Estimates, from a fitted model

compound | ML-estimated phononic thermal conductivity [W/(m K)]
MnSiP2: 14.6
Ba2Pt2Sb: 1.44
Mg2GdAs2: 5.7
CoHfGe: 7.3
Sb6RhAu: 1.41
TiMgSe3: 1.79
CoNd6Te2: 2.14
Na2SrZn4Sb4: 1.00
ZrCu2Sb2: 2.78
Li4.37Ga0.89Sn0.24S0.04Se3.96: 2.01
In4CeSb12: 0.95
RuGe0.3Sb2Te0.7: 1.67
Co0.1Cu0.9Au4: 1.29
TiSeO: 3.83
Pd2YbO: 4.30
KAlTe2 (No. 122): 1.18
Cu3SnP7: 3.94
Nb0.85Co0.85Rh0.15Sb: 3.59
Ba0.8832Ca0.0368Fe4Sb12.04: 1.89
LaCdSn: 2.46
R-3 YSiTe3: 1.87
Ag2S0.97O0.03: 0.307
Li3Tb2RbTe5: 1.01
Re0.4Nb0.4CoSb: 3.68
Ta2BO: 27.8
SmZnSn: 3.68
GeNiBi2 (No. 122): 1.74
MgNiTm: 3.35
BNi0.9Au0.1: 8.4
RuGe0.4Sb2Te0.6: 1.83
Ta0.81Co0.92Ni0.08Sb: 2.56
La3GdGeTe7: 0.83